None of the values below was calculated or measured; each is a machine-learned estimate of what the named method would yield. Some random noise has been added.

Density functional theory with surrogate HSE06 puts the pair binding energy (neutral charge states, negative if unbound) for Cu at an interstitial site immediately neighbouring substitutional Nb on the Ti site in rutile TiO2 at about -0.1 eV.
The table lists the surrogate HSE06 neutral-pair binding energy (positive when the pair is more stable than its separate neutral parts) for the nearest-neighbour configuration of Ba substituting for Si and Ca at a site normally held by Si in SiGe, ordered as zinc blende (the real alloy is random) as about 1.23 eV.
Within the surrogate HSE06 approximation, the pair binding energy (energy of the isolated neutral defects minus that of the neutral pair) for the Cr interstitial and one O atom in an interstitial position in adjacent positions in the zinc-blende ZnTe lattice takes the value about 3.4 eV.
For the Zn_Si substitutional defect at the SiGe(110) face beneath a layer of La (remark: an idealized interface), the surrogate r2SCAN segregation energy (minimum dopant energy over interface sites minus its energy within the semiconductor) is -0.5 eV.
Surrogate HSE06 predicts the total binding energy (energy released on assembling the neutral cluster from isolated neutral defects) for a vacant site bordered by two Ga and two Mg in substitutional positions in germanium to be 3.6 eV.
Property: interfacial dopant segregation energy; system: Ti at an interstitial site at the interface between RhSi (FeSi type) and SiGe(001) (remark: an idealized interface); surrogate r2SCAN value: -2.7 eV.
In the surrogate r2SCAN+rVV10 description of YF3(111) (β-YF3 structure) coated with In(101), with a sheet density of 5.9e14 F atoms per cm² at the boundary (remark: this method failed a lab check: a work of adhesion's change between two substrates), the relaxed work of separation is about 0.77 J/m2.
For the bulk-to-interface segregation energy for interstitial vanadium in the interfacial region of Yb/Ge(111) (remark: an idealized interface), the surrogate r2SCAN value is -2.4 eV.
In surrogate HSE06, the trap binding energy (last interstitial only, all species neutral, positive if trapped) associated with interstitial Sc held at a dopant-vacancy complex of composition Sb2V in Si is 2.76 eV.
Density functional theory with surrogate r2SCAN puts the impurity-modified work of separation for a layer of Rh(111) on a substrate of antifluorite-type Li2O(111) with an amount of S equivalent to 1/2 ML sandwiched between them (remark: not checked against measurements) at 0.02 J/m2.
Property: separation energy per unit area (after relaxation, impurity kept on the side that minimizes the energy); system: AgMg(110) on aluminium diboride-type ScB2(10-11) with 1.2e15 atoms/cm² of Zr between them (remark: this method has passed no lab check, and failed one on pairs that react); surrogate r2SCAN+rVV10 value: 2.2 J/m2.
Next is the amorphous La0.8Si0.2O1.6/Si(001) interface with the Zr_i defect (remark: an idealized interface; a learned potential made the glass), where surrogate r2SCAN puts the dopant segregation energy (positive if the dopant prefers the semiconductor interior to every interface site) at -0.1 eV.
